# Estimates from a network trained on simulations

We ran ML-r2SCAN on Be solute in Ni at 800 K and found that its grain boundary segregation free energy is -0.4 eV.
When the point defect F_Se in YAgCaSe3 (P2_1/m, No. 11) (Δμ at the growth limit of lowest defect ΔHf) is calculated with ML-r2SCAN+rVV10 with HSE06 band edges (remark: further charges may be stable), the formation energy with the Fermi level at midgap is 1.7 eV.
We ran ML-PBE0 on MgTiO3 (magnesium titanate) (R-3, No. 148) and found that its high-frequency dielectric constant is 4.0.
When a-GeSeS (atomic ratio Ge:Se:S = 15:24:61) is calculated with ML-r2SCAN+D3 (remark: a learned potential made the glass), the predicted bandgap energy with band tails omitted is 2.2 eV.